Rough figures, taken from calculations and perturbed at random

## cubic diamond (carbon), sulfur–aluminum complex (S_C–Al_C)
approximate hybrid DFT (HSE06) results
association energy (isolated defects minus complex) for Fermi level in the middle of the gap: 1.96 eV

## HfZrO4 [Pc], Al on Zr's site next to Ta on Hf's site, an ordered alloy
approximate hybrid DFT (HSE06) results
remark: the host may rearrange around Al_Zr–Ta_Hf(+2); the host may rearrange around Al_Zr(+1)
association energy (isolated defects minus complex) for Al_Zr[+] + Ta_Hf[+] -> (Al_Zr-Ta_Hf)[2+]: -0.25 eV

## rhombohedral LaAlO3 [R-3c], N on O's site next to N on O's site
approximate hybrid DFT (HSE06) results
association energy (isolated defects minus complex) for N_O[0] + N_O[+] -> (N_O-N_O)[+]: 2.49 eV

## quartz (silicon(IV) oxide) [P3221], vacancy–carbon complex (V_O–C_O)
approximate hybrid DFT (HSE06) results
remark: the host may rearrange around C_O–v_O(+4); C_O–v_O(+4) may not be converged
association energy (isolated defects minus complex) for Fermi level at the valence band maximum: -2.31 eV

## gallium mononitride (GaN), hydrogen–arsenic complex (H_i–As_N)
approximate hybrid DFT (HSE06) results
association energy (isolated defects minus complex) for neutral defects: 0.16 eV

## β-carborundum, nitrogen–aluminum complex (N_C–Al_Si)
approximate hybrid DFT (HSE06) results
association energy (isolated defects minus complex) for Fermi level at the conduction band minimum: 1.2 eV

## aluminium nitride (AlN), zinc–titanium complex (Zn_Al–Ti_Al)
approximate hybrid DFT (HSE06) results
association energy (isolated defects minus complex) for Ti_Al[0] + Zn_Al[−] -> (Ti_Al-Zn_Al)[−]: 0.42 eV

## monoclinic hafnium dioxide [P21/c], hydrogen–vacancy complex (H_i–V_Hf)
approximate hybrid DFT (HSE06) results
remark: the host may rearrange around v_Hf–H_i(+1); the host may rearrange around v_Hf(0)
association energy (isolated defects minus complex) for V_Hf[0] + H_i[+] -> (V_Hf-H_i)[+]: 0.49 eV